- RaBaAlNbO$_6$ in F-43m: ML-r2SCAN effective mass of holes 2.03 m0
- HgAl$_4$As$_4$Se in R3m, As on the Se site: ML-r2SCAN+rVV10 with HSE06 band edges (remark: further charges may be stable) ε(0/1-) − E$_v$ 0.58 eV
- rhombohedral BaTiO$_3$ (11-20)/SrAu$_2$O$_4$ (110) heterojunction: ML-r2SCAN+rVV10 with HSE06 band edges valence band step from SrAu$_2$O$_4$ to BaTiO$_3$ -0.66 eV
- La36ZrW5O72 in P-1: ML-r2SCAN estimated energy gap 2.01 eV
- HfCd$_4$As$_2$O$_{11}$ in Pnnm: ML-r2SCAN+rVV10 (remark: without LO-TO splitting) ω$_{max}$(Γ) 812 cm-1
- Ti$_8$Sb in R-3, (11-20) slab: ML-r2SCAN electron work function 3.54 eV
- Sr$_3$Zn$_2$O$_5$ in C2/m: ML-r2SCAN conduction-band effective mass 0.38 m0
- ZrO$_x$N$_y$ glass (O:N = 42:58): ML-r2SCAN+rVV10 (remark: a learned potential made the glass) ρ 5.58 g/cm3